# Machine-learning estimates (not simulated directly)

According to ML-r²SCAN+rVV10, monolayer PtTe2 supported on Ni(111) has an unrelaxed interfacial cleavage energy of 1.68 J m⁻².